Estimates for ideal, clean interfaces

ML-predicted r²SCAN+rVV10 gives P6/mmm TiB2(0001) on Pm-3m YPt3(111) an ideal work of separation of 5.59 J m⁻².

ML-predicted r²SCAN+rVV10 predicts that tetragonal Zr5Te4(110) deposited on trigonal Ta2C(10-10) has an ideal work of separation of 2.39 J m⁻².

ML-predicted r²SCAN+rVV10 gives P21/c HfO2(10-1) on P42/mnm GeO2(101) an ideal work of separation of 1.8 J m⁻².

ML-predicted r²SCAN+rVV10 predicts that Cmcm Pd3S(001) on P63/mmc MoSe2(0001) (remark: this method failed a lab check: work of separation) has an ideal work of separation of 1.04 J m⁻².